Estimated by a model fitted to DFT

Compound & Functional & Remark & Ideal work of separation [J/m^2] \\
\hline
Fm-3m Co(111) on Pmn21 Ag3PS4(100) & ML-r2SCAN+rVV10 & this method failed a lab check: work of separation & 1.59 \\
P6/mmm SrPd5(0001) on Pnma IrSi(010) & ML-r2SCAN+rVV10 & - & 3.72 \\
I-42d AgInTe2(001) on P4/nmm NdOCl(001) & ML-r2SCAN+rVV10 & - & 0.21 \\
Cmcm BaPd(010) on Pnma GeS(100) & ML-r2SCAN+rVV10 & this method failed a lab check: work of separation & 0.95 \\
W(100) [Pm-3n]/PrMg(100) [Pm-3m] stack & ML-r2SCAN+rVV10 & - & 3.23 \\
KBiS₂(10-14) [R-3m]/YSF(10-10) [P6₃/mmc] stack & ML-r2SCAN+rVV10 & - & 0.45 \\
BaNb₄O₆(001) [P4/mmm]/PdGe(011) [Pnma] stack & ML-r2SCAN+rVV10 & - & 1.08 \\
P-4m2 InGaSb2(001) [zincblende (100)] on R-3m AgInO2(01-12) & ML-r2SCAN+rVV10 & - & 0.98 \\
P-6m2 ZrTe(10-11) on P2/c ScTaO4(110) & ML-r2SCAN+rVV10 & this method failed a lab check: work of separation & 1.68 \\
Cd(0001) on a SrF₂(110) substrate & ML-r2SCAN+rVV10 & this method failed a lab check: a work of adhesion's change between two substrates & 0.34 \\
W₅Si₃(101) [I4/mcm]/TeO₃(01-12) [R-3c] stack & ML-r2SCAN+rVV10 & this method failed a lab check: work of separation & 5.93 \\
YSe(100) [Fm-3m]/TiPtGe(100) [F-43m] stack & ML-r2SCAN+rVV10 & this method failed a lab check: work of separation & 2.06 \\
Pm-3m MgAg(100) on C2/c LiTa3O8(110) & ML-r2SCAN+rVV10 & this method failed a lab check: work of separation & 0.98 \\
NbTe₄(100) [P4/mcc]/ZrO₂(111) [Fm-3m] stack & ML-r2SCAN+rVV10 & this method failed a lab check: work of separation & 0.35 \\
Fm-3m YP(100) on Pm-3m PdCu3(110) & ML-r2SCAN+rVV10 & - & 2.12 \\
Hf(0001) on LaAlO3(10−10) (rhombohedral perovskite structure) & ML-r2SCAN+rVV10 & this method failed a lab check: a work of adhesion's change between two substrates & 2.38 \\